cubic Si₃N₄ [Fd-3m, #227], titanium substitutional on silicon (Ti_Si), defect formation energy minimized over growth conditions by ML-r²SCAN with HSE06 band edges (remark: further charges may be stable) => formation energy (EF = Eg/2) 2.08 eV
cubic LaNiBi [F-43m, #216], bismuth on the lanthanum site (Bi_La), defect formation energy minimized over growth conditions by ML-r²SCAN with HSE06 band edges (remark: further charges may be stable) => formation energy (EF = Eg/2) 1.67 eV